{"formula": "Y3Ge2O8Cl", "sg": "Pnma", "case": "(100) surface, from the bulk band edges", "xc": "ML-HSE06", "ionization energy [eV]": 8.46}
{"formula": "ZnBe₃Ca₃RaSb₄H₄", "sg": "P2₁", "case": "(1 0 1̄) facet, from the bulk band edges", "xc": "ML-r2SCAN", "ionization energy [eV]": 3.81}
{"formula": "AgC₂N₃", "sg": "Pnma", "case": "(0 1 0) facet, from the bulk band edges", "xc": "ML-r²SCAN+rVV10", "ionization energy [eV]": 6.39}
{"formula": "AgInO₂", "sg": "R3̄m", "case": "(101̄0) facet, from the bulk band edges", "xc": "ML-r2SCAN", "ionization energy [eV]": 5.72}
{"formula": "Y₂Ba₃O₆", "sg": "Cm", "case": "(2 0 1̄) facet, from the bulk band edges", "xc": "ML-r2SCAN", "ionization energy [eV]": 4.08}
{"formula": "BAl2P3", "sg": "Cc", "case": "(13-3) surface, from the bulk band edges", "xc": "ML-r2SCAN", "ionization energy [eV]": 5.67}
{"formula": "CaSb₂O₆", "sg": "P3̄1m", "case": "(101̄0) facet, from the bulk band edges", "xc": "ML-HSE06", "ionization energy [eV]": 8.42}
{"formula": "NiBeO₂", "sg": "R3̄m", "case": "(101̄4) facet, from the bulk band edges", "xc": "ML-r²SCAN+U", "ionization energy [eV]": 5.59}
{"formula": "VLaO₄", "sg": "P6₂22", "case": "(101̄1) facet, from the bulk band edges", "xc": "ML-r2SCAN", "ionization energy [eV]": 6.39}
{"formula": "AlCaLiN₂", "sg": "P2₁/c", "case": "(0 1 0) facet, from the bulk band edges", "xc": "ML-HSE06", "ionization energy [eV]": 4.02}
{"formula": "LaYBa₃S₆", "sg": "R3̄c", "case": "(011̄2) facet, from the bulk band edges", "xc": "ML-HSE06", "ionization energy [eV]": 4.18}
{"formula": "SrCa(SO4)2", "sg": "P-3m1", "case": "(0001) surface, from the bulk band edges", "xc": "ML-HSE06", "ionization energy [eV]": 6.13}
{"formula": "Zr₃Ca₅F₂₂", "sg": "P2₁2₁2", "case": "(0 1 0) facet, from the bulk band edges", "xc": "ML-r2SCAN", "ionization energy [eV]": 9.39}
{"formula": "VHfLa₂N₅", "sg": "Cmc2₁", "case": "(1 0 0) facet, from the bulk band edges", "xc": "ML-r2SCAN", "ionization energy [eV]": 3.57}
{"formula": "CdK₆O₄", "sg": "P6₃mc", "case": "(101̄0) facet, from the bulk band edges", "xc": "ML-r2SCAN", "ionization energy [eV]": 2.01}
{"formula": "AgHg2CeS4", "sg": "I-4", "case": "(110) surface, from the bulk band edges", "xc": "ML-HSE06", "ionization energy [eV]": 5.87}
{"formula": "monoclinic SnK₂Cl₆", "case": "(0 1 1) facet, from the bulk band edges", "xc": "ML-HSE06", "ionization energy [eV]": 8.02}
{"formula": "ordered Cs₀.₅Na₀.₅F", "sg": "C2/c", "case": "(1 1 0) facet, from the bulk band edges", "xc": "ML-r2SCAN", "ionization energy [eV]": 6.17}
{"formula": "ordered Mg₀.₂Zn₀.₈Se", "sg": "P3m1", "case": "(101̄1) facet, from the bulk band edges", "xc": "ML-r2SCAN", "ionization energy [eV]": 6.00}
{"formula": "Ta₂Fe₄O₉", "sg": "P1̄", "case": "(1 1 3̄) facet, from the bulk band edges", "xc": "ML-r2SCAN", "ionization energy [eV]": 4.89}
{"formula": "C₃H₄KN₃OS₃", "sg": "P1̄", "case": "(1 0 1) facet, from the bulk band edges", "xc": "ML-HSE06", "ionization energy [eV]": 6.22}
{"formula": "MnSrSiO₅", "sg": "C2/c", "case": "(1 1 1̄) facet, from the bulk band edges", "xc": "ML-HSE06", "ionization energy [eV]": 7.22}
{"formula": "C₁₄H₁₅N₅O₄", "sg": "P1̄", "case": "(0 0 1) facet, from the bulk band edges", "xc": "ML-HSE06", "ionization energy [eV]": 5.97}
{"formula": "Li5(PO4)Te", "sg": "P4/nmm", "case": "(102) surface, from the bulk band edges", "xc": "ML-HSE06", "ionization energy [eV]": 5.12}
{"formula": "InSr₂SbSe₅", "sg": "Cmc2₁", "case": "(1 0 0) facet, from the bulk band edges", "xc": "ML-r²SCAN+rVV10", "ionization energy [eV]": 4.73}
{"formula": "zinc-blende BSb", "case": "(1 1 0) facet, from the bulk band edges", "xc": "ML-r²SCAN+rVV10", "ionization energy [eV]": 4.72}
{"formula": "BaFe₂Nb₄O₁₄", "sg": "P1̄", "case": "(1 1̄ 0) facet, from the bulk band edges", "xc": "ML-r²SCAN+U", "ionization energy [eV]": 7.80}
{"formula": "ScN", "sg": "Ia3̄", "case": "(1 1 1) facet, from the bulk band edges", "xc": "ML-HSE06", "ionization energy [eV]": 3.91}
{"formula": "Cu₂TlY₃SeO₇", "sg": "P2₁", "case": "(1 0 2) facet, from the bulk band edges", "xc": "ML-HSE06", "ionization energy [eV]": 5.55}
{"formula": "CrMnO₄", "sg": "Cmcm", "case": "(1 1 1) facet, from the bulk band edges", "xc": "ML-HSE06", "ionization energy [eV]": 7.16}
{"formula": "FrEuBr3", "sg": "Pnma", "case": "(100) surface, from the bulk band edges", "xc": "ML-r²SCAN+rVV10", "ionization energy [eV]": 3.66}
{"formula": "Cd₃Li₂Na₄Si₃P₈", "sg": "C2/m", "case": "(2 0 3̄) facet, from the bulk band edges", "xc": "ML-HSE06", "ionization energy [eV]": 4.24}